Neural-network predictions for real and hypothetical materials.

[ML-r²SCAN] NdTeF [P4/nmm]: average acoustic velocity = 2.62 km/s
[ML-r²SCAN] IrNi4Zn [#12]: average acoustic velocity = 3.10 km/s
[ML-r²SCAN] Ca5S4 [C2/m]: average acoustic velocity = 4.15 km/s
[ML-r2SCAN+rVV10] AgCrGeSe3 [#63]: average acoustic velocity = 2.20 km/s
[ML-r²SCAN] Sr3Ni7Zn2 [R-3m]: average acoustic velocity = 2.64 km/s
[ML-r²SCAN] Fe3MgTa4 [#47]: average acoustic velocity = 2.64 km/s
[ML-r²SCAN] Cr4InNiSe8 [#216]: average acoustic velocity = 2.66 km/s
[ML-r2SCAN+U] CrO4Sc [#2]: average acoustic velocity = 4.22 km/s
[ML-r²SCAN] B8Nb3Zr [#191]: average acoustic velocity = 6.28 km/s
[ML-r²SCAN] VY [#194]: average acoustic velocity = 2.42 km/s
[ML-r²SCAN] Y8Ge3SeS4 [R-3m]: average acoustic velocity = 3.64 km/s
[ML-r²SCAN] PdTi2V [#123]: average acoustic velocity = 3.11 km/s
[ML-r²SCAN] Nb4Ge3 [P63/mcm]: average acoustic velocity = 3.65 km/s
[ML-r²SCAN] Ag3InMg2 [#164]: average acoustic velocity = 2.25 km/s
[ML-r2SCAN+rVV10] Bi3Ga3La2 [#47]: average acoustic velocity = 1.88 km/s
[ML-r²SCAN] VCoNi2SbP [Pmmn]: average acoustic velocity = 3.33 km/s
[ML-r²SCAN] LaAgAuSi2 [I-4m2]: average acoustic velocity = 2.94 km/s
[ML-r²SCAN] InLa3MnS7 [#173]: average acoustic velocity = 2.68 km/s
[ML-r²SCAN] MoNiO6Ti [#8]: average acoustic velocity = 4.16 km/s
[ML-r²SCAN] In5La3Pt3Si5 [#65]: average acoustic velocity = 2.65 km/s
[ML-r²SCAN] NbRh4Ni4 [I4/mmm]: average acoustic velocity = 3.61 km/s
[ML-r2SCAN+rVV10] F2N2O6Ti [#147]: average acoustic velocity = 2.58 km/s
[ML-r²SCAN] Zr3NiSi3 [C2/m]: average acoustic velocity = 4.48 km/s
[ML-r²SCAN] CuV3Y4 [#25]: average acoustic velocity = 2.44 km/s